# Surrogate-model predictions

Calculations on Ba4Sr2Sb2PtO12 (#115) with ML-HSE06 yield an estimated electronic band gap of 3.26 eV.

Calculations on amorphous Co–As–P (40 at.% Co, 53 at.% As and 7 at.% P) with ML-r2SCAN (remark: a learned potential made the glass) yield an ε(0) of 18.1.

With ML-r2SCAN, we obtain for the magnesium copper silicide Mg2CuSi (#38) an incompressibility of 70 GPa.

With ML-r2SCAN, we obtain for the (001) surface plane of Tc-Pd compound Tc2Pd (#140) a r²SCAN adsorption energy of O of -0.57 eV.

Calculations on SrCa2P2O8 (#148) with ML-HSE06 yield an electronic contribution to the dielectric constant of 2.87.

Calculations on a dilute Ta impurity in Bi (elemental bismuth) (#12) with ML-r²SCAN+rVV10 yield an enthalpy of solution from the pure element of 2.56 eV.

With ML-RPBE, we obtain for the (102) surface plane of Sc-Co compound ScCo2 (#123) a RPBE-calculated adsorption energy E_ads for CO of -2.06 eV.

With ML-HSE06, we obtain for amorphous As–Sb–Te–S (11 at.% As, 29 at.% Sb, 39 at.% Te and 21 at.% S) (remark: a learned potential made the glass) an estimated gap without tail states of 1.47 eV.

With ML-r²SCAN+rVV10, we obtain for the potassium iridium chloride K3IrCl6 (#14) a conduction-band effective mass of 2.38 m_e.

With ML-r2SCAN, we obtain for RhVO4 (rhodium orthovanadate) (#14) a mean linear CTE at 300 K of 4.4 10⁻⁶/K.

With an ML model of a learned potential, we obtain for amorphous Ga–Ge–Si–Se (8 at.% Ga, 6 at.% Ge, 15 at.% Si and 71 at.% Se) a ρ of 3.66 g cm⁻³.

Calculations on the a-HfO2/crystalline Mo3PtN4 interface with ML-r2SCAN (remark: a learned potential made the glass) yield a work of adhesion Wad for rigid separation of 2.19 J/m².

Calculations on IrYTeS2 (#5) with ML-r²SCAN+rVV10 yield an incompressibility of 83 GPa.

Calculations on the vanadium platinum silicide V12PtSi3 (#147) with ML-r2SCAN yield an E_form of -0.49 eV atom⁻¹.

With ML-r²SCAN+rVV10 with HSE06 band edges, we obtain for a Ni(111) contact to 1L MoSe2 (remark: this method failed a lab check) an Ec − EF at the interface of 0.82 eV.

Calculations on MnPt(101) (P4/mmm) on 4H SiC(11-20) with ML-r²SCAN+rVV10 (remark: this method failed a lab check) yield an ideal work of separation of 3.17 J/m².

With ML-r²SCAN+rVV10, we obtain for Si9H13Cl2N3O4GeS (#2) a hole effective mass of 5.2 m_e.

With ML-r2SCAN, we obtain for GaSr3LiSb2Te2 (#10) an E_form of -1.33 eV atom⁻¹.

Calculations on Dy3WO6(BO3) (P63) with ML-r2SCAN yield an E_form of -3.34 eV atom⁻¹.

With ML-r2SCAN, we obtain for the (001) surface of Nd2Y6Te4O29 (C2/c) (remark: 4f levels left out) an ionization energy of 6.23 eV.

With ML-r2SCAN, we obtain for CoBi12Te4IrPt9 (#8) a shear modulus μ of 33.1 GPa.

With ML-r2SCAN, we obtain for PtSi in contact with diamond(111) a specific interfacial energy of 3.20 J/m².

With ML-r2SCAN, we obtain for Ca2HfZrS6 (P21/c) an electronic contribution to the dielectric constant of 7.65.

Calculations on Zn5Al15As8C12 (#121) with ML-r2SCAN (remark: without LO-TO splitting) yield a highest optical phonon frequency at Γ of 975 cm^-1.